# ML estimates (not calculations)

| Crystal | Symmetry | Case | Theory | Remark | Result |
|---|---|---|---|---|---|
| ordered CuAlTe0.5S1.5 | C2, monoclinic | bromine substituting for sulfur | ML-HSE06 | further charges may be stable | (-1/0) charge transition level above the VBM 2.18 eV |
| glassy Si23.3Ti10O66.7 | - | - | ML-r²SCAN | a learned potential made the glass | formation energy per atom -2.94 eV per atom |
| fcc Ag(111) contact on cubic AlAs(110), lattice match 2 | - | - | ML-r²SCAN+rVV10 with HSE06 band edges | this method failed a lab check | barrier height Φ_Bn 0.94 eV |
| glassy BCN:H (22 at.% B, 18 at.% C, 21 at.% N and 39 at.% H, mass density 2.621 g cm⁻³) | - | - | ML-r²SCAN+rVV10 | a learned potential made the glass | formation energy per atom -0.18 eV per atom |